Surrogate-model predictions

Q: What does ML-HSE06 give for tantalum replacing a gallium atom next to a titanium atom occupying a gallium site in zinc-blende GaAs (F-43m)?
A: The neutral-state association energy is 0.2 eV.

Q: What does ML-HSE06 give for the silicon vacancy paired with a Fe_i interstitial in 4H-SiC?
A: The association energy for v_Si(-1) + Fe_i(0) → v_Si–Fe_i(-1) is 3.59 eV.

Task: estimate the ML-predicted HSE06 result for a nearest-neighbor pair of a P atom occupying a Sc site and N substituting for O in cubic Sc2O3.
Answer: binding energy (attraction positive) for N_O(+1) + P_Sc(+2) → N_O–P_Sc(+3) 0.86 eV

Task: estimate the ML-predicted HSE06 result for Zr at a site normally held by Ti paired with the Ca_Ti substitutional defect at nearest-neighbour distance in anatase (TiO2).
Answer: fixed-charge binding energy for Ca_Ti(-2) + Zr_Ti(0) → Ca_Ti–Zr_Ti(-2) -0.07 eV

Task: estimate the surrogate HSE06 result for substitutional bromine on the oxygen sublattice paired with magnesium in place of one tin atom in α-SnO.
Answer: binding energy, neutral complex from neutral partners 0.49 eV

Task: estimate the ML-HSE06 result for phosphorus substituting for nitrogen beside a Cu_Ga substitution in wurtzite GaN.
Answer: binding energy of the complex formed via Cu_Ga(0) + P_N(+1) + 2 h⁺ → Cu_Ga–P_N(+3) 2.45 eV

Q: What does ML-estimated HSE06 give for an interstitial H atom and the Na_i defect side by side in α-quartz SiO2?
A: The binding energy for all-neutral constituents is 4.47 eV.

Q: What does surrogate HSE06 give for an arsenic atom occupying an aluminum site next to a gallium atom occupying an aluminum site in α-Al2O3 (R-3c)?
A: The E_B (neutral) is -0.01 eV.